Calculated results with some random noise added

At the approximate HSE06 level, the Li-on-Ga substitution and H at an interstitial site side by side in wurtzite GaN shows a binding energy of the 0 complex of 1.62 eV.